CdZnHfS4(10-11) slab (Imma) / ML-r2SCAN+rVV10 / surface energy: 0.73 J/m²
W7Mo24Ca(110) slab (Fm-3m) / ML-r²SCAN / surface energy: 2.91 J/m²
Li3(TeO3)At(11-20) slab (P3) / ML-r²SCAN / surface energy: 0.30 J/m²
Na3InO3(001) slab (P2_1/c) / ML-r²SCAN / surface energy: 0.66 J/m²
YCuSn (P63mc), (21-30) surface / ML-r²SCAN / surface energy: 1.38 J/m²
MgMnP4O12 (C2/c), (13-1) surface / ML-r2SCAN+U / surface energy: 0.75 J/m²
La3MnAlVO10(001) slab (I4_1/amd) / ML-r²SCAN / surface energy: 1.15 J/m²
YNiGaGe2(010) slab (Cmmm) / ML-r²SCAN / surface energy: 1.18 J/m²
ZrMoN2O8(001) slab (P222_1) / ML-r2SCAN+rVV10 / surface energy: 0.32 J/m²
ordered Cs0.5Li0.5Cl(130) slab (Cmcm) / ML-r²SCAN / surface energy: 0.19 J/m²
CaCdMg(SO4)F4(001) slab (Amm2) / ML-r²SCAN / surface energy: 0.53 J/m²
TiTa3S2(001) slab (P4/nmm) / ML-r²SCAN / surface energy: 0.18 J/m²
Pt6CuZn5 (Immm), (010) surface / ML-r²SCAN / surface energy: 1.69 J/m²
LaRh2H6(021) slab (Cmmm) / ML-r²SCAN / surface energy: 0.76 J/m²
Sc2SbSe(111) slab (Pmmn) / ML-r²SCAN / surface energy: 0.74 J/m²
TiTaBi2(210) slab (P4bm) / ML-r2SCAN+rVV10 / surface energy: 0.74 J/m²
Cu2Mg2CoSe3(31-1) slab (C2) / ML-r²SCAN / surface energy: 0.45 J/m²
Ta35TiN18(20-1) slab (C2) / ML-PBEsol / surface energy: 2.96 J/m²
L21 Ru2HfAl(110) slab / ML-r²SCAN / surface energy: 2.41 J/m²
orthorhombic lithium tetrahydroborate(210) slab / ML-r²SCAN / surface energy: 0.17 J/m²
CuAu2S4(111) slab (Fd-3m) / ML-r²SCAN / surface energy: 0.46 J/m²
CaIn2Si(100) slab (Pnma) / ML-r²SCAN / surface energy: 0.59 J/m²
Au5HgP (P4/mmm), (100) surface / ML-r²SCAN / surface energy: 0.67 J/m²
KIrSeO (P-3m1), (01-14) surface / ML-r²SCAN / surface energy: 0.62 J/m²